Surrogate-model predictions

ML-predicted r2SCAN+rVV10 predicts that HfN (100) (Fm-3m) on a ZrSi<sub>2</sub> (021) (Cmcm) substrate has a work of separation W<sub>sep</sub> of 2.2 J/m^2.

ML-predicted r2SCAN+rVV10 predicts that Ta (111) (Im-3m) on a ZnAl<sub>2</sub>O<sub>4</sub> (100) (Fd-3m) substrate (remark: this method failed a lab check: work of separation) has a work of separation W<sub>sep</sub> of 3.5 J/m^2.

ML-predicted r2SCAN+rVV10 gives C2/m Nb2Se(001) on Im-3m Fe(110) a work of separation W<sub>sep</sub> of 2.4 J/m^2.

ML-predicted r2SCAN+rVV10 predicts that Ir<sub>3</sub>Ge<sub>7</sub> (110) (Im-3m) on a Pd (100) (Fm-3m) substrate has a work of separation W<sub>sep</sub> of 3.7 J/m^2.